| Formula | Space group | System | Theory | Result |
|---|---|---|---|---|
| La3Pt4Ge4 | Immm | (011) surface | ML-r2SCAN meta-GGA | adsorption energy of O by r2SCAN -1.33 eV |
| Fe7Zr6 (10-11) | P-6m2, no. 187 | - | ML-RPBE | adsorption energy of H by RPBE -0.87 eV |
| MgMnB4 (041) | Pbam, no. 55 | - | an ML model of the study of adsorption in HSE06+D4 (starting from r2SCAN's structures) | adsorption energy of S by HSE06+D4 -2.38 eV |
| Tb2Rh3Si (0001) | R-3m, no. 166 | - | ML-r2SCAN meta-GGA | adsorption energy of HCOO by r2SCAN -3.48 eV |